Calculated results with some random noise added

Calculations on Nb on Hf's site next to a vacancy of Hf in baddeleyite-type HfO2 with approximate HSE06 (remark: Nb_Hf–v_Hf can rearrange into a lower defect; v_Hf(-4) may not be converged) yield a fixed-charge binding energy for Nb_Hf(+1) + v_Hf(-4) → Nb_Hf–v_Hf(-3) of 1.65 eV.